Neural-network predictions

[ML-DFT-r2SCAN] ordered Au₃AsSe₁.₅S₀.₅ (C2/m): ε2^inter(1.5 eV) = 17.2
[ML-DFT-r2SCAN] CuTe₆Pd₈Au₂ (R3̄): ε2^inter(1.5 eV) = 22.3
[ML-DFT-r2SCAN] MgCrZn₄ (P6̄2m): ε2^inter(1.5 eV) = 36.6
[ML-DFT-r2SCAN] BaIrGa (P21/c): ε2^inter(1.5 eV) = 16.0
[ML-DFT-r2SCAN] ZrPd₄Au₃ (I4/mmm): ε2^inter(1.5 eV) = 33.6
[ML-DFT-r2SCAN] Fe₃Au₂Ga (P4/mmm): ε2^inter(1.5 eV) = 22.3
[ML-DFT-r2SCAN] YZnNi₁₂B₂Mo₂ (P31m): ε2^inter(1.5 eV) = 38.0
[ML-DFT-r2SCAN] Sr5Rh6 (Cmmm): ε2^inter(1.5 eV) = 16.5
[ML-DFT-r2SCAN] W₂Pd₉Sb (P4/mmm): ε2^inter(1.5 eV) = 39.7
[ML-DFT-r2SCAN] ScZr₂NiAu₂Ga₃ (Amm2): ε2^inter(1.5 eV) = 27.9
[ML-DFT-r2SCAN] Hf4Ru7Ge6 (Im-3m): ε2^inter(1.5 eV) = 23.6
[ML-DFT-r2SCAN] ZrCuAg₂Pt₂ (P3̄m1): ε2^inter(1.5 eV) = 21.1